Within ML-r2SCAN, the (10-11) surface of CsBi(SO4)2 [R-3] is found to have an ionization potential of 6.91 eV. Within ML-r2SCAN, WHfMgN4 [P4122] is found to have a formation energy of -1.11 eV per atom. Within an ML model of a dielectric-dependent hybrid + spin-orbit coupling, Sr0.5Pb0.5Hf0.5Sn0.5O3/KTaO3 on KTaO3(001) (remark: this method failed a lab check) is found to have an electron barrier from the first layer into the second of -1.14 eV. Within ML-r2SCAN+U+rVV10, FeKBr3 [P3m1] (absolute temperature 300 K) is found to have an isotopically pure lattice thermal conductivity of 0.87 W/(m K). Si on Mg's site in MgWO4 [P2/c] (in the growth that favours it most) was studied in ML-r2SCAN with HSE06 band edges (remark: further charges may be stable), where its formation energy with Fermi level in mid gap equals -0.47 eV. C10H8Cl3N3OCr [P-1] was studied in ML-r2SCAN+rVV10, where its mean electron effective mass equals 7.0 electron masses. Fe3Se4S2 [C2/m] was studied in ML-r2SCAN, where its predicted band gap equals 0.00 eV. The (011) surface of Sm3Ni4Sn4 [Immm] was studied in ML-r2SCAN, where its work function equals 3.34 eV. amorphous Hf52W41Zr7 oxide was studied in ML-r2SCAN+rVV10 (remark: a learned potential made the glass), where its Young's modulus equals 75 GPa. Within ML-r2SCAN+rVV10, a-S43As35In22 (remark: a learned potential made the glass) is found to have a Young's modulus of 32.2 GPa. Within ML-r2SCAN+U, Co3K2F8 [C2/m] is found to have a formation energy of -2.56 eV per atom. Within ML-HSE06 + spin-orbit coupling, the In0.75Ga0.25As0.9375P0.0625/In0.875Ga0.125As0.8125Sb0.1875 heterojunction grown on In0.1875Al0.8125As0.8125Sb0.1875(001) (remark: this method failed a lab check) is found to have an electron barrier from the first layer into the second of -0.02 eV.